Output of a DFT surrogate for materials that may not exist

Sc2O3(110)/Au(111) interface / ML-r²SCAN+rVV10 with HSE06 band edges / electron injection barrier 3.21 eV
cubic intermetallic LiSc4Al3 [Im-3m, no. 229] / ML-r2SCAN / plasma frequency 2.56 eV
orthorhombic MnSO3·3H2O [P2_12_12_1, no. 19] / ML-r²SCAN+U (remark: without LO-TO splitting) / top zone-centre optical mode 3772 cm⁻¹
In [I4/mmm], dilute Ga solute / ML-r2SCAN / solution energy referenced to the solute's elemental chemical potential 0.41 eV
cubic CuZr3N3H [Pm-3m, no. 221] / ML-r2SCAN / predicted E_gap 0.00 eV
R-3m NaInSe2(10-14) on Fd-3m Bi2Sn2O7(110) / ML-r²SCAN+rVV10 (remark: this method failed a lab check) / interface separation energy 0.54 J m-2
tetragonal intermetallic Zn2Ni15MoPt9(112) surface [P4/mmm, no. 123] / ML-RPBE / DFT-RPBE adsorption energy E_ads of C 1.98 eV
monoclinic AgI3 (silver iodide) [C2/c, no. 15] / ML-r²SCAN+U / predicted E_gap 0.98 eV